Machine-learning estimates, not calculations

1. cubic BN, Y_B + V_B complex in charge state -3: surrogate HSE06 hopping barrier for long-range diffusion 3.68 eV
2. α-quartz GeO2 (space group P3_121), vanadium hopping between interstitial positions, q = +1: estimated HSE06 hybrid DFT migration barrier 0.93 eV
3. ZnTe (space group F-43m), vacancy-mediated W_Zn (V_Zn partner) [0], zinc-blende: ML-estimated r2SCAN energy barrier for diffusion (excluding formation) 1.73 eV
4. ZrO2 (space group P42/nmc), +2 state of interstitial Mn atoms, tetragonal: estimated r2SCAN hopping barrier for long-range diffusion 2.15 eV
5. SiC (space group P63mc), migration of interstitial Ni, 4H, charge +2: estimated HSE06 long-range migration barrier 2.44 eV
6. AlAs, Ge interstitial carrying total charge +2, zinc-blende: surrogate r2SCAN diffusion barrier 1.41 eV
7. Ga2O3 (space group C2/m), +4 state of W on interstitial sites, β-phase: surrogate r2SCAN activation energy for migration 1.37 eV
8. ZnS (space group F-43m), Sr migration by the vacancy mechanism, zinc-blende, on Zn's site, paired with a vacancy of Zn, charge -2: ML-estimated r2SCAN migration barrier 1.73 eV
9. rhombohedral LaAlO3, +1 state of interstitial Br atoms: estimated r2SCAN migration energy 1.5 eV
10. SnO2 (space group P42/mnm), Fe migration by the vacancy mechanism, rutile, on Sn's site, paired with a vacancy of Sn, charge -4: ML-r2SCAN migration barrier 2.59 eV
11. CaF2 (space group Fm-3m), Si_F-V_F pair with charge -2, fluorite-type: ML-predicted r2SCAN migration enthalpy 2.51 eV
12. ZnO (space group P63mc), vacancy-mediated phosphorus diffusion, wurtzite, on O's site, paired with a vacancy of O, charge -1: ML-estimated r2SCAN hopping barrier for long-range diffusion 2.85 eV
13. CdTe, diffusion of interstitial vanadium, q = 0: surrogate HSE06 migration barrier 0.82 eV
14. diamond, interstitial O atoms in the -2 charge state: surrogate r2SCAN energy barrier for diffusion (excluding formation) 2.47 eV
15. bixbyite In2O3, Mo_int in the +6 charge state: estimated r2SCAN migration energy 1.79 eV
16. YOF (space group R-3m), W_int, q = +1, rhombohedral: ML-predicted r2SCAN migration barrier 1.78 eV